Estimates, from a fitted model

# ML-estimated band gap energy [eV]; ML-estimated linear thermal expansion coefficient [10⁻⁶/K]; ML-estimated θ_D [K]; ML-estimated volume per atom [Å³]; ML-estimated bulk modulus [gigapascals]
Sr7LiAl4Sb8P, 1.0, 14.7, 234, 30.0, 40.5
As2S2.29Se0.71, 2.2, 25.7, 193, 24.3, 14.0
AuCu2VSe4, 1.0, 11.4, 206, 22.5, 38.9
TlIr3(BiO3)4, 0.62, 9.5, 273, 13.72, 130
Bi2Te0.03O2.97, 2.8, 14.3, 226, 16.69, 56
Cu2GeSe2.7S0.3, 1.0, 9.8, 254, 21.3, 66
NdEr3S6, 2.3, 11.2, 280, 22.7, 79
Mn0.6Fe0.4Sb2S4, 1.0, 14.0, 229, 22.4, 34.9